* Sr9Fe2Zn4O14 in I4/mmm, (103) surface, from the bulk band edges: ML-DFT (r2SCAN) ionization energy 2.67 eV
* RhPS(100) in Pca2₁, from the bulk band edges: ML-hybrid DFT (HSE06) ionization energy 6.24 eV
* NaCoCr₂O₈(110) in C2/c, from the bulk band edges: ML-DFT (r2SCAN) ionization energy 8.70 eV
* Li5NCl2 in Immm, (011) surface, from the bulk band edges: ML-hybrid DFT (HSE06) ionization energy 4.28 eV